Machine-learning estimates, not calculations

{"compound": "rocksalt ZrN", "system": "diffusion of N-site Cu via N vacancies", "method": "surrogate r²SCAN", "migration barrier [eV]": 3.56}
{"compound": "MgO", "system": "F-vacancy pair (FO–VO)", "method": "surrogate HSE", "binding energy of the complex (neutral defects, energy released on pairing) [eV]": 0.16}
{"compound": "A-La2O3", "system": "Al at the La position neighboring an interstitial vanadium atom", "method": "ML-predicted HSE", "remark": "shallow levels aren't counted", "(3+/5+) charge transition level above the VBM [eV]": 1.16}
{"compound": "diamond-cubic Ge", "space_group": "Fd-3m", "system": "Na on Ge's site next to Sb on Ge's site", "method": "ML-HSE", "binding energy of the complex ((Na_Ge-Sb_Ge)^- from Na_Ge^2- + Sb_Ge^+, energy released on pairing) [eV]": 0.94}
{"compound": "rutile (TiO2)", "system": "P-vacancy pair (PTi–VTi)", "method": "ML-estimated HSE", "remark": "shallow levels aren't counted", "(3−/+) charge transition level above the VBM [eV]": 1.01}
{"compound": "hafnon (HfSiO4)", "system": "In-vacancy pair (InSi–VHf)", "method": "estimated HSE", "remark": "shallow levels aren't counted", "(0/+) charge transition level above the VBM [eV]": 0.93}
{"compound": "wurtzite AlN", "space_group": "P63mc", "system": "Li on Al's site next to Nb on Al's site", "method": "ML-estimated HSE", "binding energy of the complex ((Li_Al-Nb_Al)^2- from Li_Al^2- + Nb_Al^0, energy released on pairing) [eV]": 0.29}
{"compound": "alpha-Al2O3", "space_group": "R-3c", "system": "Fe-Y pair (FeAl–YAl)", "method": "ML-HSE", "binding energy of the complex ((Fe_Al-Y_Al)^2+ from Fe_Al^2+ + Y_Al^0, energy released on pairing) [eV]": 0.27}
{"compound": "β-Ga2O3", "system": "As_i diffusion, -1 charge state", "method": "estimated r²SCAN", "migration barrier [eV]": 0.51}
{"compound": "polar orthorhombic HfO2", "space_group": "Pca2_1", "system": "As-Sr pair (AsHf–SrHf)", "method": "estimated HSE", "binding energy of the complex (neutral defects, energy released on pairing) [eV]": 3.25}
{"compound": "monoclinic InGaZnO4", "space_group": "P2/m", "system": "K-Y pair (KIn–YGa), ordered alloy structure", "method": "estimated HSE", "remark": "shallow levels aren't counted", "(+/2+) charge transition level above the VBM [eV]": 0.09}
{"compound": "wurtzite BeO", "system": "C-H pair (C_O–H_i)", "method": "estimated HSE", "remark": "shallow levels aren't counted", "(0/+) charge transition level above the VBM [eV]": 2.32}
{"compound": "rhombohedral LaAlO3", "space_group": "R-3c", "system": "F-Zn pair (FO–ZnAl)", "method": "estimated HSE", "binding energy of the complex ((F_O-Zn_Al)^2+ from F_O^+ + Zn_Al^+, energy released on pairing) [eV]": 0.09}
{"compound": "α-quartz SiO2", "space_group": "P3_221", "system": "C-F pair (C_i–F_i)", "method": "surrogate HSE", "binding energy of the complex ((C_i-F_i)^3- from C_i^2- + F_i^-, energy released on pairing) [eV]": -0.64}
{"compound": "2H-WSe2", "space_group": "P63/mmc", "system": "I on Se's site next to Nb on W's site", "method": "estimated HSE", "binding energy of the complex ((I_Se-Nb_W)^0 from I_Se^+ + Nb_W^-, energy released on pairing) [eV]": 0.54}
{"compound": "GaAs", "system": "Sn-Cl pair (Sn_Ga–Cl_i)", "method": "ML-estimated HSE", "remark": "shallow levels aren't counted", "(0/2+) charge transition level above the VBM [eV]": 0.34}
{"compound": "Nb", "system": "diffusion of Nb-site Ag via Nb vacancies", "method": "ML-predicted r²SCAN", "migration barrier [eV]": 1.06}
{"compound": "4H-SiC", "space_group": "P63mc", "system": "interstitial Cu next to interstitial H", "method": "estimated HSE", "binding energy of the complex ((Cu_i-H_i)^2+ from Cu_i^+ + H_i^+, energy released on pairing) [eV]": -0.07}
{"compound": "ZnO", "system": "N_i diffusion, -3 charge state", "method": "surrogate r²SCAN", "migration barrier [eV]": 1.65}
{"compound": "bixbyite In2O3", "space_group": "Ia-3", "system": "As on O's site next to La on In's site", "method": "surrogate HSE", "binding energy of the complex (neutral defects, energy released on pairing) [eV]": 0.01}
{"compound": "monoclinic ordered Hf0.5Zr0.5O2", "space_group": "Pc", "system": "P-Y pair (PO–YHf), ordered alloy structure", "method": "ML-predicted HSE", "binding energy of the complex (neutral defects, energy released on pairing) [eV]": 2.5}
{"compound": "rutile SnO2", "space_group": "P42/mnm", "system": "C on O's site next to interstitial Be", "method": "ML-predicted HSE", "binding energy of the complex ((C_O-Be_i)^8+ from C_O^6+ + Be_i^2+, energy released on pairing) [eV]": -3.01}
{"compound": "cubic Sc2O3", "space_group": "Ia-3", "system": "Ga-Sn pair (GaSc–SnSc)", "method": "ML-estimated HSE", "binding energy of the complex ((Ga_Sc-Sn_Sc)^+ from Ga_Sc^0 + Sn_Sc^+, energy released on pairing) [eV]": 0.1}
{"compound": "CdTe", "system": "F-Mo pair (FTe–MoCd)", "method": "ML-estimated HSE", "remark": "shallow levels aren't counted", "(−/+) charge transition level above the VBM [eV]": 1.4}
{"compound": "ZrO2", "space_group": "P42/nmc", "system": "Zn migration by the interstitial mechanism, tetragonal, charge +2", "method": "ML-predicted HSE", "migration barrier [eV]": 1.77}
{"compound": "ZnSe", "system": "F-Cl pair (F_Se–Cl_i)", "method": "estimated HSE", "binding energy of the complex ((F_Se-Cl_i)^0 from F_Se^+ + Cl_i^-, energy released on pairing) [eV]": 1.26}
{"compound": "beta-Si3N4", "space_group": "P63/m", "system": "Se on N's site next to Ti on Si's site", "method": "ML-estimated HSE", "binding energy of the complex (Fermi level at the valence band maximum, energy released on pairing) [eV]": 0.18}
{"compound": "YOF", "space_group": "R-3m", "system": "Ta migration by the interstitial mechanism, rhombohedral, charge +2", "method": "surrogate HSE", "migration barrier [eV]": 1.9}
{"compound": "GaP", "system": "F-W pair (FP–WGa)", "method": "surrogate HSE", "remark": "shallow levels aren't counted", "(+/2+) charge transition level above the VBM [eV]": 0.6}
{"compound": "tetragonal SrTiO3", "space_group": "I4/mcm", "system": "Al on Sr's site next to Hf on Ti's site", "method": "ML-predicted HSE", "remark": "shallow levels aren't counted", "(0/+) charge transition level above the VBM [eV]": 3.37}
{"compound": "GaN", "system": "As-O pair (As_N–O_i)", "method": "ML-HSE", "binding energy of the complex ((As_N-O_i)^0 from As_N^0 + O_i^0, energy released on pairing) [eV]": 0.08}
{"compound": "GaSb", "system": "Hf_i diffusion, +1 charge state", "method": "ML-predicted HSE", "migration barrier [eV]": 1.82}